At the ML-HSE level, monoclinic CaNiBTe₄ [C2/c, No. 15] shows an estimated bandgap energy of 0.00 eV.